ML estimates for known or invented materials (not first-principles results).

MnS6ScZr2 (R3, No. 146)
functional: ML-DFT (r2SCAN)
shear modulus: 35 GPa

ordered W0.5Mo0.5S2 (Cmm2, No. 35), Nb substitutional on W
functional: ML-r²SCAN+rVV10 with HSE06 band edges
remark: further charges may be stable
transition level above valence band (+1/0): 0.0 eV

Fe3Mo on amorphous ZrO2
functional: ML-DFT (r2SCAN)
remark: a learned potential made the glass
unrelaxed work of separation: 2.6 J/m²

CdS0.375Se0.5625Te0.0625/CdSe0.25Te0.75 on CdTe(001)
functional: ML-HSE06 + SOC
remark: this method failed a lab check
hole barrier from the first layer into the second: -0.3 eV

a-Se0.96Ge0.04
functional: ML-r²SCAN+rVV10
remark: a learned potential made the glass
Young's modulus: 12 GPa

As3BMg3 (P63/m, No. 176)
functional: ML-hybrid DFT (HSE06)
electronic permittivity: 8

ScAl3N4 (Cm), Ba on N's site, in the growth that favours it most
functional: ML-r²SCAN with HSE06 band edges
remark: further charges may be stable
formation energy with Fermi level in mid gap: 5.3 eV

ordered In0.75Al0.25As (P-43m, No. 215), (110) facet
functional: ML-DFT (r2SCAN)
surface energy: 0.7 J/m²

Co7Gd2Ni6Si6 (C2, No. 5)
functional: ML-DFT (r2SCAN)
bulk modulus: 176 GPa

As6Ga2Sr5 (Pbam, No. 55)
functional: ML-DFT (r2SCAN)
electron effective mass: 0.3 electron masses

Ga7N8Y (C2/m, No. 12), Mn substitutional on Ga
functional: ML-hybrid DFT (HSE06)
remark: further charges may be stable
transition level above valence band (+1/0): 1.0 eV

Al2FeW (I4/mmm, No. 139), (100) facet
functional: ML-DFT (r2SCAN)
work function: 4.6 eV

β-Al0.75In0.5Ga0.75O3/β-Al0.75Ga1.25O3 on β-Al0.75Ga1.25O3(−201)
functional: an ML model of a dielectric-dependent hybrid + SOC
remark: this method failed a lab check
hole barrier from the first layer into the second: 0.5 eV

Mn3InC (Pm-3m), (111) surface
functional: ML-DFT (r2SCAN)
surface energy: 1.7 J/m²

Li8VNb7O24 (R3), neutral O vacancy, O-rich
functional: ML-DFT (r2SCAN)
formation energy: 4.9 eV

LaZn3As3 (R-3)
functional: ML-DFT (r2SCAN)
electronic permittivity: 13

ordered Sr0.5Ca0.5Sc2Zn3 (R3m, No. 160)
functional: ML-DFT (r2SCAN)
bulk modulus: 58 GPa

AsPSr2Zn (Cmc21, No. 36), at 300 K
functional: ML-r²SCAN+rVV10
isotopically pure lattice thermal conductivity: 2.1 W/(m K)

La2CuScTe5 (I-4)
functional: ML-r²SCAN+rVV10
estimated band gap: 0.5 eV

amorphous Fe0.67B0.18Zr0.15 alloy
functional: ML-DFT (r2SCAN)
remark: a learned potential made the glass
density: 7.2 g/cm³

InxAl1−xAs (x = 0.0625)/GaP1−xSbx (x = 0.25) interface, (001) orientation, at the in-plane lattice constant of InP
functional: ML-HSE06 + SOC
remark: this method failed a lab check
electron barrier from the first layer into the second: -0.1 eV

La2Zr2S3 (C2/m), neutral S vacancy, S-rich
functional: ML-DFT (r2SCAN)
formation energy: 4.8 eV

Co2SnY (P4/mmm, No. 123)
functional: ML-DFT (r2SCAN)
plasma frequency: 3.1 eV

IrF3(01-12) covered by PtSe2(0001)
functional: ML-r²SCAN+rVV10 with HSE06 band edges
remark: this method failed a lab check
electron barrier: 2.0 eV